orthorhombic Ba$_{3}$AgS$_{2}$ (No. 63) | ML-r²SCAN+rVV10 | crystallographic density D$_{x}$ 4.70 g cm⁻³
orthorhombic Zr$_{16}$Al$_{24}$Zn$_{6}$Cu$_{9}$Sn$_{6}$Ru$_{4}$ (No. 25) | ML-r2SCAN | D(E$_{F}$) 0.294 per eV per atom
orthorhombic ordered Ga$_{2}$Se$_{1.5}$S$_{1.5}$ (No. 26) | ML-r²SCAN+rVV10 and r²SCAN | elastic modulus c$_{66}$ 15.2 GPa
In2Ga3O6(AsO4) (P-3) | ML-r²SCAN+rVV10 | CB1–CB2 separation 2.84 eV
rhombohedral MgPt(LaO$_{3}$)$_{2}$ (No. 148) | ML-r2SCAN | highest infrared-active longitudinal optical mode frequency 692 cm⁻¹
Cr2AlB2 (Cmmm) | ML-r2SCAN | real part of the dielectric constant at a wavelength of 633 nm 11.0
orthorhombic GeTe$_{2}$ (No. 61) | ML-r²SCAN+rVV10 | elastic modulus c$_{33}$ 24 GPa
Ti2Cr2GeSO15 (P21) | ML-r²SCAN shifted to the HSE06 gap | direct-transition absorption onset at α = 10 × 10⁴ cm⁻¹ 3.76 eV